{"compound": "amorphous boron niobium titanium silicon oxide (Nb/(B+Nb+Ti+Si) = 0.21, Ti/(B+Nb+Ti+Si) = 0.21, Si/(B+Nb+Ti+Si) = 0.04)", "method": "ML-r2SCAN with HSE06's shift", "remark": "a learned potential made the glass; this method failed a lab check", "predicted Tauc gap [eV]": 4.41}
{"compound": "amorphous Ge-As-Se-S (25 at.% As, 22 at.% Se and 12 at.% S, balance Ge)", "method": "ML-r2SCAN with HSE06's shift", "remark": "a learned potential made the glass; this method failed a lab check", "predicted Tauc gap [eV]": 0.76}